* monoclinic Cu3 O12 Sn2 Sr2 Zn1 (No. 6): ML-DFT (r2SCAN) saturation magnetization 0.021 T
* orthorhombic F13 Ga3 Na1 V1 (No. 64): ML-r2SCAN+U saturation magnetization 0.105 T
* orthorhombic Co6 Ni5 Pt4 Zn6 (No. 25): ML-DFT (r2SCAN) saturation magnetization 0.614 T
* tetragonal Fe1 O4 Tb1 (No. 88): ML-r2SCAN+U (remark: 4f moments left out) saturation magnetization 0.007 T